{"compound": "YTiMo2N4", "space_group": "Pc", "method": "ML-r2SCAN meta-GGA", "shear modulus [GPa]": 144}